Estimated by a model fitted to DFT

Formula; Theory; Remark; Separation work [J/m^2]
cubic TiW (111) [bcc (111)]/Heusler Co2FeSi (110) interface; estimated r2SCAN+rVV10; -; 4.92
orthorhombic YGe3 (010)/monoclinic Al2O3 (100) interface; estimated r2SCAN+rVV10; this method failed a lab check: work of separation; 0.92
P63/mmc WB2(10-12) on Fm-3m Au(100); estimated r2SCAN+rVV10; -; 3.09
hexagonal Pm (0001)/cubic Nb3Pt (111) interface; estimated r2SCAN+rVV10; -; 3.49
fcc Al (111)/rhombohedral La4Ti3O12 (01-12) interface; estimated r2SCAN+rVV10; this method failed a lab check: work of separation; 1.32
tetragonal TaTe4 (110)/MoSi2-type TaNi2 (001) interface; estimated r2SCAN+rVV10; -; 2.12
Fm-3m Pt(100) on I-42d MgSiAs2(110); estimated r2SCAN+rVV10; this method failed a lab check: work of separation; 3.55
rhombohedral Ti2O3 (01-12)/hexagonal GaN (11-20) interface; estimated r2SCAN+rVV10; this method failed a lab check: work of separation; 2.63
hexagonal Tb (10-10)/bcc Li (110) interface; estimated r2SCAN+rVV10; -; 1.37
bcc Li (111)/orthorhombic TiGe2 (001) interface; estimated r2SCAN+rVV10; -; 1.86
cubic ZrO2 (110)/cubic TbNiSb (110) interface; estimated r2SCAN+rVV10; -; 1.67
I4/mmm TiAl3(001) on Fdd2 Sr3P4(110); estimated r2SCAN+rVV10; this method failed a lab check: work of separation; 1.53
Fm-3m VN(100) on Fm-3m PbF2(111); estimated r2SCAN+rVV10; this method failed a lab check: work of separation; 0.76
Fd-3m YPt2(110) on Ia-3 Y2O3(110); estimated r2SCAN+rVV10; this method failed a lab check: work of separation; 1.84
perovskite SrBiO3 (010)/tetragonal CdSnAs2 (110) interface; estimated r2SCAN+rVV10; -; 1.54
cubic TbHg (111)/tetragonal SnO (001) interface; estimated r2SCAN+rVV10; this method failed a lab check: work of separation; 1.27